Learned estimates of DFT results for possibly hypothetical materials

[ML-r²SCAN] orthorhombic CuAg2Zn6 (No. 71): hydrostatic bulk modulus = 95 GPa
[ML-r2SCAN+U] orthorhombic NaPbRhO4 (No. 74): hole mass (along c) = 3.3 m_e
[ML-r²SCAN] CePt2Ge3 (Imm2): size of the spin polarisation at Fermi level = 0.6 %
[ML-r²SCAN] hexagonal MgAl10O16 (No. 186): electronic polarisability = 24.4 Å³ per formula unit
[ML-r²SCAN] monoclinic LiAg6Pd2 (No. 12): estimated band gap with spin-orbit coupling = 0.00 eV
[ML-r2SCAN+U] CuFeV4O12 (C2): distance to the next valence band of its spin = 0.086 eV
[ML-r2SCAN+rVV10 shifted to the HSE06 gap] rhombohedral NaBeInBr4 (No. 160): efficiency of an ideal solar cell 0.5 μm thick by direct absorption = 0.0 %
[ML-r2SCAN+U] monoclinic MnV3O8 (No. 5): Young's modulus = 32.5 GPa
[ML-r²SCAN] hexagonal Si2Ge2Te3 (No. 191): lowest plasma frequency = 1.56 eV
[ML-r²SCAN] tetragonal BaCo4Ge6 (No. 121): formation energy with spin-orbit coupling = -0.14 eV/atom
[ML-r2SCAN+rVV10] R-3m Sb2Te3(0001)/P-3m1 Ge2Sb2Te5(0001) stack: interface dipole = 0.05 eV
[ML-r²SCAN] rhombohedral FePtSb2Te2 (No. 148): highest phonon frequency = 253 cm-1